Estimated by a model fitted to DFT

formula  system  method  remark  transition level ε(2+/1+) measured from the VBM [eV]
sapphire (Al2O3)  W_Al–Cd_Al  ML-HSE06  shallow levels aren't counted  2.91